Predictions of a model fitted to DFT (not first-principles results).

ML-r²SCAN+rVV10 with HSE06 band edges run on R-3c NdAlO3(11-20)/Fd-3m ZnGa2O4(110) junction (remark: 4f levels left out) finished: VBM of NdAlO3 relative to ZnGa2O4 = 0.11 eV
ML-r²SCAN+rVV10 with HSE06 band edges run on Fm-3m Ir2P(111) contact to P2_1/c Ba3P14(010) (remark: this method failed a lab check) finished: electron Schottky barrier = 1.20 eV
ML-DFT-r2SCAN run on yttrium molybdate (Y2Mo3O12) (Pbcn, No. 60), (311) face finished: surface energy σ = 0.53 J m-2
ML-r²SCAN+rVV10 with HSE06 band edges run on Fm-3m LaSe(100) contact to Pnnm InS(100) (remark: this method failed a lab check) finished: electron Schottky barrier = 0.05 eV
ML-r²SCAN+rVV10 run on 23.4Al2O3·22.6La2O3·38.7HfO2·15.3Y2O3 glass (remark: a learned potential made the glass) finished: modulus of elasticity = 111 GPa
ML-DFT-r2SCAN run on Rb8Co3O8 (I-4), (100) surface finished: surface energy σ = 0.33 J m-2
ML-DFT-r2SCAN run on CaCoB4 (Immm) finished: predicted bandgap = 0.00 eV
ML-DFT-r2SCAN run on TiSmO2N (Pmc2_1, No. 26) (remark: without LO-TO splitting) finished: ω_max(Γ) = 820 cm-1
ML-r²SCAN+rVV10 with HSE06 band edges run on ordered In0.5Al0.5P (P-4m2, No. 115), Ho incorporated on the In sublattice, at the allowed chemical potentials that minimize its formation energy (remark: further charges may be stable) finished: defect formation enthalpy with the Fermi energy at midgap = 1.87 eV
ML-r²SCAN+rVV10 with HSE06 band edges run on P4/nmm ThOSe(001)/F-43m ZnSe(100) junction, coincidence cell 2 finished: VBM of ThOSe relative to ZnSe = -0.74 eV
ML-DFT-r2SCAN run on CaSr2GeO (P4/mmm, No. 123) finished: shear elastic modulus = 45.0 GPa
ML-DFT-r2SCAN run on yttrium digermanate (Y2Ge2O7) (C2/c, No. 15), at T = 300 K finished: isotope-pure lattice thermal conductivity (LTC) = 4.6 W/(m·K)
ML-DFT-r2SCAN run on WCs3ClO4 (Pnn2, No. 34) finished: B0 = 18.1 GPa
ML-r²SCAN with HSE06's shift run on 82.3ZrO2·13.5SiO2·4.2Y2O3 glass (remark: a learned potential made the glass; this method failed a lab check) finished: predicted band gap energy by the Tauc method = 5.21 eV
ML-DFT-r2SCAN run on ScInGa2Se6 (Cc) finished: shear elastic modulus = 16.5 GPa
ML-r²SCAN+rVV10 run on Pnnm FeAs2(101) on top of P4mm BaTiO3(100) (remark: this method failed a lab check) finished: ideal work of separation (W_sep) = 1.34 J m-2
ML-DFT-r2SCAN run on DyCu3Ge2As2S10 (P21) finished: B0 = 46.5 GPa
ML-DFT-r2SCAN run on magnesium metaniobate (MgNb2O6) (P-3, No. 147) finished: ε∞ = 4.56
ML-DFT-r2SCAN run on Sr3YAgPt3S8 (P1) finished: predicted bandgap = 1.02 eV
ML-DFT-HSE06 run on Ge24H26O4 (P-1, No. 2) finished: predicted bandgap = 1.86 eV
ML-r²SCAN+U and HSE06 run on PbMgF6 (R-3) finished: ε∞ = 2.23
ML-r²SCAN+rVV10 run on ThCaTe2 (P4/mmm, No. 123) finished: B0 = 61 GPa
ML-DFT-r2SCAN run on AlCu3Y2(0001) (P6_3/mmc, No. 194) finished: vacuum work function = 2.84 eV
ML-r²SCAN+rVV10 with HSE06 band edges run on P2_1/m ZrS3(001)/Fddd Ag2SO4(001) junction finished: VBM of ZrS3 relative to Ag2SO4 = -0.18 eV